Formula & Symmetry & System & Method & Remark & Result \\
\hline
HfSr₇N₆ & Pbcn & - & ML-HSE06 & - & predicted band gap 2.14 eV \\
BaY2TiO6 & Pnma & (100) surface, from the bulk band edges & ML-r2SCAN & - & ionization potential 5.22 eV \\
FeTmSrO₄ (011) surface & P2₁2₁2₁ & - & an ML model of the study of adsorption in HSE06+D4 (starting from r²SCAN's structures) & - & adsorption energy of F by HSE06+D4 -0.70 eV \\
amorphous Mn₅Te₉₅ & - & - & ML-r²SCAN+rVV10 & a learned potential made the glass & Young's modulus 19.7 GPa \\
Mg3TcN4 & P2/c & (110) surface & ML-r2SCAN & - & work function 3.31 eV \\
SnAuIr₂ & I4/mmm & - & ML-r2SCAN & - & plasma frequency 5.99 eV \\
C13H13BrO3 & Cc & (33-1) surface & ML-r²SCAN+U & - & surface energy 0.07 J/m2 \\
Pt₈Ce₂Ge & Amm2 & - & ML-r2SCAN & - & plasma frequency 2.71 eV \\
a-SiO₂/a-HfO₂ (oxide layer: 50% B + 50% Bi) & - & - & ML-r2SCAN & a learned potential made the glass; this method failed a lab check; the HfO2 is largely crystalline & threshold shift -0.603 V \\
LaGa₂(101̄1) on a CuInSe₂(101) substrate & - & - & ML-r²SCAN+rVV10 with HSE06 band edges & this method failed a lab check & electron barrier -0.12 eV \\
MgLi₈ (101̄4) surface & R3̄ & - & ML-r2SCAN & - & work function 3.07 eV \\
CdZnTe₂(001) with a LaRu₂ overlayer & - & - & ML-r²SCAN with HSE06 band edges & this method failed a lab check & electron barrier 0.11 eV \\
GeSn2O6 & P42/mnm & at 300 K & ML-r2SCAN & - & isotopically pure lattice thermal conductivity 27.3 W/(m K) \\
Cr₂GeSe₈ & C2/c & - & ML-r²SCAN+rVV10 & - & electron effective mass 1.27 m_e \\
Pu₃HfO₈ & Pmmm & - & ML-r2SCAN & - & shear modulus 84 GPa \\
W₂Sc₂O₉ & P1̄ & - & ML-r2SCAN & - & hole mass 4.9 m_e \\
Cr(110) on a cubic Pr₂O₃(110) substrate & - & - & ML-r²SCAN+rVV10 with HSE06 band edges & this method failed a lab check; 4f levels left out & electron barrier 1.11 eV \\
W₃ZnTi₄CN₅ & P3̄m1 & - & ML-LAK & - & formation energy -1.10 eV/atom \\
Si₉Ge₃Ir₈S₁₂ & Pm & - & ML-r2SCAN & - & static dielectric constant 15.8 \\
InP (213̄0) surface & P6₃mc & - & ML-r²SCAN+rVV10 & - & surface energy 0.78 J/m2 \\
Ga₄SbTe₃ & P4/mmm & - & ML-r2SCAN & - & bulk modulus 52 GPa \\
TiSi₂ (112̄1) surface & P6₂22 & - & ML-PBEsol & - & work function 4.15 eV \\
PrH₂(111)/CuGaS₂(110) & - & - & ML-r²SCAN+rVV10 & this method failed a lab check & work of separation 1.47 J/m² \\
CuBa₄AsS₃ & Imm2 & - & ML-r2SCAN & - & predicted band gap 0.70 eV \\